Estimates from a network trained on simulations for known or invented materials

formula; space group; system; functional; energy to exchange two nearby atoms [eV]
Fe4Si; I4/m; Fe and Si on each other's sites, charge: 0; ML-DFT-r2SCAN; 0.1
Co2Ni9Zn; #123; Ni and Co on each other's sites, charge: 0; ML-DFT-r2SCAN; -0.1
RuZr; #221; Ru and Zr on each other's sites, charge: 0; ML-DFT-r2SCAN; 4.7
Ba5Sn3; #193; Sn and Ba on each other's sites, charge: 0; ML-DFT-r2SCAN; 2.7
Sc2Ga6Co5Ir; I4/mmm; Ir and Sc on each other's sites, charge: 0; ML-DFT-r2SCAN; 2.3
Fe2GeSi; Pmn21; Ge and Si on each other's sites, charge: 0; ML-DFT-r2SCAN; 0.0
AgHg2ScTe4; #121; Ag and Hg on each other's sites, charge: 0; ML-r2SCAN+rVV10; 0.1
CaCdO8Tm4; #14; Ca and Tm on each other's sites, charge: 0; ML-DFT-r2SCAN; 0.3
Al4CuNi2; #166; Cu and Ni on each other's sites, charge: 0; ML-DFT-r2SCAN; 0.1
CErZn; #63; Zn and Er on each other's sites, charge: 0; ML-r2SCAN+rVV10; 4.0
CGaSc3; #221; Ga and Sc on each other's sites, charge: 0; ML-DFT-r2SCAN; 5.9
NiPt3Rh4; #139; Rh and Ni on each other's sites, charge: 0; ML-DFT-r2SCAN; -0.1
GeLa3; #223; La and Ge on each other's sites, charge: 0; ML-DFT-r2SCAN; 1.7
Ba4GaSe8Ta; #65; Ga and Ta on each other's sites, charge: 0; ML-DFT-r2SCAN; 1.2
GeZnZr; #129; Zr and Zn on each other's sites, charge: 0; ML-DFT-r2SCAN; 2.7
As3Ba2Tb3; #187; As and Tb on each other's sites, charge: 0; ML-DFT-r2SCAN; 4.6
YGa7N8; Pnma; Ga and Y on each other's sites, charge: 0; ML-DFT-r2SCAN; 0.3
Bi2Mo; #11; Mo and Bi on each other's sites, charge: 0; ML-r2SCAN+rVV10; 3.3
CuKPt; #129; Pt and K on each other's sites, charge: 0; ML-DFT-r2SCAN; 2.9
S3SeY4; #194; Se and S on each other's sites, charge: 0; ML-r2SCAN+rVV10; 0.2
AuPd6V; #123; Au and Pd on each other's sites, charge: 0; ML-DFT-r2SCAN; 0.0
Sb2Se2Te; #166; Sb and Se on each other's sites, charge: 0; ML-DFT-r2SCAN; 1.5
Al2Ca6Zn; #71; Al and Zn on each other's sites, charge: 0; ML-DFT-r2SCAN; 0.1
AlO6Sc2V; #146; Sc and Al on each other's sites, charge: 0; ML-r2SCAN+U; -0.1